Surrogate-model predictions

Crystal; Symmetry; System; Method; Result
BeO; -; interstitial Ga with charge +1, wurtzite; ML-predicted r2SCAN; diffusion barrier 0.93 eV
In2O3; Ia-3; interstitial Pd atoms in the +1 charge state, bixbyite; ML-HSE06; hopping barrier for long-range diffusion 0.66 eV
BAs; F-43m; interstitial Cr diffusion, zinc-blende, charge +1; ML-predicted r2SCAN; migration barrier 1.45 eV
SiC; F-43m; P migration by the interstitial mechanism, 3C, charge +1; ML-estimated r2SCAN; rate-limiting migration barrier 1.87 eV
GaSb; F-43m; migration of interstitial Co, zinc-blende, charge +3; ML-estimated r2SCAN; activation energy for migration 0.86 eV
Ga2O3; C2/m; interstitial Pt atoms carrying total charge +4, β-phase; surrogate r2SCAN; migration barrier 1.73 eV
tetragonal ZrO2; -; Ge_i carrying total charge +2; ML-r2SCAN; activation energy for migration 1.77 eV
AlAs; F-43m; N migration by the vacancy mechanism, zinc-blende, on As's site, paired with a vacancy of As, charge +3; surrogate r2SCAN; activation energy for migration 2.15 eV
rock-salt MgO; -; interstitial Pt atom with charge +2; surrogate HSE06; kinetic barrier to long-range diffusion 1.25 eV
GeO2; -; interstitial Cd carrying total charge 0, rutile; ML-estimated HSE06; migration barrier 0.48 eV
CdTe; -; Ca_Cd-V_Cd pair in charge state -2, zinc-blende; ML-r2SCAN; energy barrier for diffusion (excluding formation) 1.24 eV
SnO2; -; interstitial Y atoms, q = +3, rutile; ML-r2SCAN; migration barrier 0.67 eV